Estimates from a network trained on simulations for real and hypothetical materials (not calculations)

At the ML-DFT-r2SCAN level, orthorhombic Pd3FeY4 (Pmm2, No. 25) shows a Young's modulus of 68 GPa. According to ML-DFT-r2SCAN, Ca3Mg2In4Ge4P2 (P-3m1) has a Young's modulus of 84 GPa. At the ML-DFT-r2SCAN level, PdZnAl3 (Cmce) shows a Young's modulus of 137 GPa. According to ML-DFT-r2SCAN, orthorhombic LiB5O2N4 (Pmc21, No. 26) has a Young's modulus of 215 GPa.